Surrogate-model predictions

formula & space group & case & method & migration barrier [eV] \\
\hline
SiC & No. 186 & vacancy-assisted diffusion of substitutional Sc on Si sites, 4H, -3 charge state & ML-HSE06 & 3.7 \\